## Ag2CdGeO4 [Pmn21], Ag migration by the interstitial mechanism, charge: 1, path: the easiest
ML-HSE06 on a learned potential's paths results
migration energy ΔE_m: 0.07 eV

## Sc6ErS4 [Cmcm], S hopping between interstitial positions, path: the easiest
ML-r2SCAN on a learned potential's paths results
migration energy ΔE_m: 1.63 eV

## HgSi2 [P43212], migration of the Hg vacancy, ion charge: 2, path: the easiest
ML-r2SCAN on a learned potential's paths results
migration energy ΔE_m: 0.49 eV

## Sc7Cd2Te2 [Pmmm], migration of the Cd vacancy, path: the easiest
ML-r2SCAN on a learned potential's paths results
migration energy ΔE_m: 1.58 eV

## Ra2TiO4 [I4/mmm], migration of the Ra vacancy, ion charge: 2, path: the easiest
ML-HSE06 on a learned potential's paths results
migration energy ΔE_m: 1.93 eV

## CsB3S5 [P212121], migration of the S vacancy, ion charge: -2, path: the easiest
ML-HSE06 on a learned potential's paths results
migration energy ΔE_m: 0.92 eV

## Fe7GaO12 [C2/c], migration of the O vacancy, ion charge: -2, path: the easiest
ML-r2SCAN on a learned potential's paths results
migration energy ΔE_m: 1.11 eV

## Sc4P3S [Pm-3m], migration of the P vacancy, ion charge: 3, path: the easiest
ML-r2SCAN+rVV10 on a learned potential's paths results
migration energy ΔE_m: 2.77 eV